CaGd2VO6 [R-3]
functional: ML-r2SCAN+U shifted to the HSE06 gap
ordinary refractive index at 589 nm: 2.16

Ba₃NiIrO₆ [R3̄c]
functional: ML-r2SCAN+U shifted to the HSE06 gap
n(589 nm): 1.78